Estimated by a model fitted to DFT

{"compound": "wurtzite beryllium oxide", "system": "vacancy–Na defect pair (Va_Be–Na_Be)", "method": "surrogate HSE06", "complex binding energy (energy cost of separating the pair) for (Na_Be–Va_Be)• from Na_Be× + Va_Be• [eV]": 1.96}